Machine-learning estimates, not calculations

| Formula | Method | Work per unit area to separate the interface into two free surfaces [J/m^2] |
|---|---|---|
| Fd-3m Mg2GeO4(110) on Fddd Sc2Te3(001) | ML-predicted r2SCAN+rVV10 | 1.45 |
| Fm-3m Cu(111) on Pm-3n Nb3Au(100) | ML-predicted r2SCAN+rVV10 | 3.61 |
| NaCl-type InTe(100) on a face-centered cubic Pt(100) substrate | ML-predicted r2SCAN+rVV10 | 2.45 |
| orthorhombic YSi(111) on a trigonal ZrTe2(0001) substrate | ML-predicted r2SCAN+rVV10 | 0.83 |